At the ML-r2SCAN+rVV10 level, the (022̄1) surface plane of Ge7 P12 Sr1 [#148] shows a surface energy per unit area of 0.83 J m⁻². At the ML-DFT (r2SCAN) level, Cu4 Ga1 Sc1 Ti1 Zn1 [#123] shows an incompressibility of 129 GPa. According to ML-r2SCAN+rVV10, monoclinic Nb₂Se₃(101̄) deposited on cubic ZnGa₂O₄(110) (remark: this method failed a lab check) has a W_sep of 0.69 J m⁻². According to ML-hybrid DFT (HSE06), aluminum on a lattice site in Si [#194] (remark: further charges may be stable) has a trap level Et − Ev (0/-) of 0.04 eV. At the ML-r2SCAN with HSE06 band edges level, an Er₅Si₃ contact to Si(111), with segregated Zn (remark: this method failed a lab check; 4f levels left out) shows an n-type barrier height of 0.29 eV. At the ML model of a dielectric-dependent hybrid + SOC level, SrSn0.75Ge0.25O3/LaGa0.5Sc0.5O3 on PbHfO3(001) (remark: this method failed a lab check) shows a CBO (LaGa₀.₅Sc₀.₅O₃ relative to SrSn₀.₇₅Ge₀.₂₅O₃) of 3.17 eV. According to ML-r2SCAN+rVV10 with HSE06 band edges, Im-3m Nb(110) on P4/nmm SnO(001) (remark: this method failed a lab check) has an n-type barrier height of -0.09 eV. According to ML-r2SCAN with HSE06 band edges, carbon on the phosphorus site in P14 Sn1 Zn1 [#62] (in the growth that favours it most) (remark: further charges may be stable) has a defect formation energy at mid-gap of 1.78 eV. According to ML-r2SCAN+rVV10, LaGeON glass (41.9 at.% La, 4.1 at.% Ge, 19.4 at.% O and 34.5 at.% N) (remark: a learned potential made the glass) has an E of 67 GPa. At the ML-DFT (r2SCAN) level, a LaPd electrode on a-ZrO₂ (remark: a learned potential made the glass; this method failed a lab check) shows an effective work function of 3.58 eV. According to ML-PBE0, CaPtPb2Si2O10 [P-421c] has an estimated band gap Eg of 2.09 eV. According to an ML model of a dielectric-dependent hybrid + SOC, the PbZrO₃/CaSnO₃ heterojunction, strained to SrTiO₃ (001) (remark: this method failed a lab check) has a VBO (PbZrO₃ relative to CaSnO₃) of 1.69 eV.